# Neural-network predictions for materials that may not exist

ML-r2SCAN+rVV10 with HSE06 band edges run on Pnnm CrB4(101) on I4/mcm SrS2(112) (remark: this method failed a lab check) finished: Schottky barrier height for holes = 0.8 eV
ML-r2SCAN+rVV10 with HSE06 band edges run on trigonal Sc₂C(01-11)/monoclinic Ba₂Bi₂O₅(100) interface (remark: this method failed a lab check) finished: Schottky barrier height for holes = 2.3 eV
ML-r2SCAN+rVV10 with HSE06 band edges run on hexagonal Cr₂AlC(10-10)/cubic ScPtSb(110) interface (remark: this method failed a lab check) finished: Schottky barrier height for holes = -0.1 eV
ML-r2SCAN+rVV10 with HSE06 band edges run on Cmcm YSi(001) on I41/amd TiO2(112) (remark: this method failed a lab check) finished: Schottky barrier height for holes = 3.5 eV
ML-r2SCAN+rVV10 with HSE06 band edges run on Pm-3n Nb3Pt(100) on P-4m2 AlInP2(001) [zincblende (100)] (remark: this method failed a lab check) finished: Schottky barrier height for holes = 1.2 eV
ML-r2SCAN+rVV10 with HSE06 band edges run on cubic SrMg(100)/trigonal HfS₂(0001) interface (remark: this method failed a lab check) finished: Schottky barrier height for holes = 1.6 eV
ML-r2SCAN+rVV10 with HSE06 band edges run on fcc Au(111)/cubic GaSb(110) interface (remark: this method failed a lab check) finished: Schottky barrier height for holes = 0.2 eV
ML-r2SCAN+rVV10 with HSE06 band edges run on hexagonal Co(0001)/hexagonal InN(0001)A interface (remark: this method failed a lab check) finished: Schottky barrier height for holes = 1.1 eV